formula  space group  system  functional  remark  result
a-SiO2/a-HfO2 interface with Ga–Th oxide interlayer (cation ratio 75:25)  -  -  ML-DFT-r2SCAN  a learned potential made the glass; this method failed a lab check; the HfO2 is largely crystalline  threshold shift 0.017 V
ZrI2Br  Cmcm  -  ML-DFT-HSE06  -  estimated band gap 0.43 eV
cubic Zn3Hf3N  Fd-3m  neutral Zn monovacancy, Zn-rich growth conditions  ML-DFT-r2SCAN  -  formation energy 2.10 eV
Be3Zn deposited on amorphous ZrO2  -  -  ML-DFT-r2SCAN  a learned potential made the glass; this method failed a lab check  effective work function 3.67 eV
Al0.5625Ga0.4375As/AlAs interface grown on GaAs(001)  -  -  ML-HSE06 + spin-orbit coupling  this method failed a lab check  electron barrier from the first layer into the second -0.25 eV
film of cubic TiCoSb (110) on low-pressure Mg3BN3 (10-10)  -  -  ML-r²SCAN+rVV10 with HSE06 band edges  -  valence offset (film less substrate) 1.08 eV
HgSbO4  Immm  -  ML-DFT-r2SCAN  -  estimated band gap 0.04 eV
Ge/In0.125Al0.875As0.8125Sb0.1875 interface grown on GaAs(001)  -  -  ML-HSE06 + spin-orbit coupling  this method failed a lab check  hole barrier from the first layer into the second 0.72 eV
monoclinic ZrZn2Cs2Se4S  C2/m  -  ML-DFT-r2SCAN  -  shear modulus 16.9 GPa
orthorhombic Ba4KSiS4  Pban  -  ML-DFT-r2SCAN  -  electronic permittivity 5.05
tetragonal AlMg2LiF8  P-421m  -  ML-DFT-r2SCAN  without LO-TO splitting  highest zone-center phonon 657 cm⁻¹
monoclinic Sc6Ge2CsS3  C2/m  -  ML-DFT-r2SCAN  -  shear modulus 41.4 GPa